Surrogate-model predictions:

According to ML-r²SCAN with HSE06 band edges, VP4 on GaN(000-1) (remark: this method failed a lab check) has an electron barrier of 0.4 eV.
According to ML-r²SCAN with HSE06 band edges, an IrSn2 contact on silicon(110) (remark: this method failed a lab check) has an electron barrier of 0.7 eV.
At the ML-r²SCAN with HSE06 band edges level, Pd2Ge on c-BN(110) (remark: this method failed a lab check) shows an electron barrier of 2.6 eV.
According to ML-r²SCAN with HSE06 band edges, a nickel diarsenide contact on cadmium sulfide (000-1) (remark: this method failed a lab check) has an electron barrier of 0.7 eV.
At the ML-r²SCAN with HSE06 band edges level, a palladium antimonide contact on silicon(111), with interfacial Ba (remark: this method failed a lab check) shows an electron barrier of 0.6 eV.
According to ML-r²SCAN with HSE06 band edges, an YGa6 contact on gallium nitride (000-1) (remark: this method failed a lab check) has an electron barrier of 0.7 eV.
At the ML-r²SCAN with HSE06 band edges level, a Sc3Si5 contact on AlGaN2(000-1) (remark: this method failed a lab check) shows an electron barrier of 1.2 eV.
At the ML-r²SCAN with HSE06 band edges level, a MgRh contact on gallium nitride (000-1) (remark: this method failed a lab check) shows an electron barrier of 1.5 eV.
According to ML-r²SCAN with HSE06 band edges, a Ti3Pt5 contact on N-terminated diamond(100) (remark: this method failed a lab check) has an electron barrier of 3.4 eV.
According to ML-r²SCAN with HSE06 band edges, a Ta2AlC contact on β-Ga2O3(001) (remark: this method failed a lab check) has an electron barrier of -0.1 eV.
According to ML-r²SCAN with HSE06 band edges, a palladium monogermanide contact on germanium(110) (remark: this method failed a lab check) has an electron barrier of 0.6 eV.
At the ML-r²SCAN with HSE06 band edges level, a PdSn3 contact on SiGe(100) (remark: this method failed a lab check) shows an electron barrier of 0.8 eV.
At the ML-r²SCAN with HSE06 band edges level, a Sc3RuC4 contact on aluminum nitride (10-10) (remark: this method failed a lab check) shows an electron barrier of 2.6 eV.
At the ML-r²SCAN with HSE06 band edges level, a PdSn contact on beryllium telluride (001) (remark: this method failed a lab check) shows an electron barrier of 1.9 eV.
According to ML-r²SCAN with HSE06 band edges, a CaGe contact on SiGe(110) (remark: this method failed a lab check) has an electron barrier of 0.7 eV.
At the ML-r²SCAN with HSE06 band edges level, a vanadium phosphide contact on N-terminated diamond(110) (remark: this method failed a lab check) shows an electron barrier of 2.5 eV.
At the ML-r²SCAN with HSE06 band edges level, an YPt2 contact on N-terminated diamond(100) (remark: this method failed a lab check) shows an electron barrier of 3.6 eV.
According to ML-r²SCAN with HSE06 band edges, a TiCu contact on O-terminated diamond(110) (remark: this method failed a lab check) has an electron barrier of 3.1 eV.
According to ML-r²SCAN with HSE06 band edges, a lanthanum disilicide contact on gallium nitride (0001) (remark: this method failed a lab check) has an electron barrier of 0.3 eV.
At the ML-r²SCAN with HSE06 band edges level, a Ni2In3 contact on β-Ga2O3(010) (remark: this method failed a lab check) shows an electron barrier of 0.9 eV.
At the ML-r²SCAN with HSE06 band edges level, an YRh2 contact on AlGaN2(10-10) (remark: this method failed a lab check) shows an electron barrier of 2.3 eV.
At the ML-r²SCAN with HSE06 band edges level, Hf4CuSi4 on InAs(001) (remark: this method failed a lab check) shows an electron barrier of -0.4 eV.
At the ML-r²SCAN with HSE06 band edges level, a niobium disilicide contact on O-terminated diamond(100) (remark: this method failed a lab check) shows an electron barrier of 3.0 eV.
According to ML-r²SCAN with HSE06 band edges, a vanadium digermanide contact on 6H-SiC(0001) (remark: this method failed a lab check) has an electron barrier of 1.1 eV.
At the ML-r²SCAN with HSE06 band edges level, a Ru2B3 contact on silicon(100) (remark: this method failed a lab check) shows an electron barrier of 0.5 eV.
At the ML-r²SCAN with HSE06 band edges level, Y5Si3 on β-Ga2O3(100) (remark: this method failed a lab check) shows an electron barrier of 0.1 eV.
At the ML-r²SCAN with HSE06 band edges level, a ZrNi contact on diamond(100) (remark: this method failed a lab check) shows an electron barrier of 4.1 eV.
At the ML-r²SCAN with HSE06 band edges level, TaRh3 on AlN(000-1) (remark: this method failed a lab check) shows an electron barrier of 2.3 eV.
According to ML-r²SCAN with HSE06 band edges, a ZrGa contact on O-terminated diamond(110) (remark: this method failed a lab check) has an electron barrier of 3.4 eV.
At the ML-r²SCAN with HSE06 band edges level, ScB2 on InP(001) (remark: this method failed a lab check) shows an electron barrier of 0.2 eV.
At the ML-r²SCAN with HSE06 band edges level, an IrSn contact on germanium(110) (remark: this method failed a lab check) shows an electron barrier of 0.7 eV.
According to ML-r²SCAN with HSE06 band edges, a copper dialuminide contact on AlGaN2(10-10) (remark: this method failed a lab check) has an electron barrier of 1.6 eV.